# Neural-network predictions for possibly hypothetical materials (not calculations)

[ML-r²SCAN] LiCa₂Zr₇Be₇Ge₁₃ (#194): ρ(300 K) = 34 μΩ cm
[ML-r²SCAN] Be10Ni3As2Pd3 (P3m1): ρ(300 K) = 19 μΩ cm
[ML-PBEsol] SiCo₃ (#225): ρ(300 K) = 9 μΩ cm
[ML-r²SCAN] InAg2 (I4/mmm): ρ(300 K) = 6 μΩ cm